Machine-learning estimates, not calculations

At the surrogate r2SCAN+rVV10 level, P63mc MoN(10-11) on P63/mmc V2AlC(0001) shows a separation work of 4.86 J m⁻².
According to surrogate r2SCAN+rVV10, an orthorhombic Y4C5 (110)/tetragonal NbRu (110) junction has a separation work of 3.14 J m⁻².
At the surrogate r2SCAN+rVV10 level, a cubic TmTl (111)/trigonal La2O3 (0001) junction (remark: this method failed a lab check: work of separation) shows a separation work of 1.44 J m⁻².
At the surrogate r2SCAN+rVV10 level, Fm-3m Rh(100) on P4132 Ta3Al2C(100) shows a separation work of 5.6 J m⁻².